- BaFrSbS$_4$ (space group P2$_1$/m, no. 11): ML-r2SCAN+rVV10 vibrational Helmholtz energy A$_{vib}$ at 200 K -5.0 meV/atom
- Ag$_3$Ga$_2$Dy$_2$RbO$_8$ (space group C2/c, no. 15): ML-r2SCAN shifted to the HSE06 gap index of refraction at 589 nm 2.05
- ScV6Mg6 (space group P6/mmm): ML-r²SCAN Poisson's ratio (μ) 0.280
- tetrathallium mercury hexaiodide (space group P4/mnc, no. 128): ML-r2SCAN+rVV10 conduction-band effective mass parallel to the ab plane 0.58 m_e
- Hg$_2$Ni$_6$ZnGe$_3$S$_{12}$ (space group I4mm, no. 107), at T = 300 K: ML-r²SCAN phonon frequency below which 50% of the heat is carried 36.2 cm⁻¹
- AgFe$_6$CrLiTe$_6$ (space group Cmmm, no. 65): ML-r²SCAN electronic density of states at the Fermi level N(E$_F$) 0.284 per eV per atom
- cubic NdZn(100)/tetragonal Bi$_2$O$_2$Se(112) contact: ML-r2SCAN+rVV10 with HSE06 band edges (remark: this method failed a lab check; 4f levels left out) hole injection barrier 1.53 eV
- HfZrP$_2$PdPt (space group R$\bar{3}$m, no. 166): ML-r²SCAN absorption cross section per particle volume (C$_{abs}$/V) for a small sphere immersed in water, 700 to 1350 nm 5.27 μm²/μm³